Estimated by a model fitted to DFT

estimated r²SCAN+rVV10 gives Pm-3m ScPd3(111) on I4/mmm NbPd3(112) an interface separation energy of 4.09 J/m2.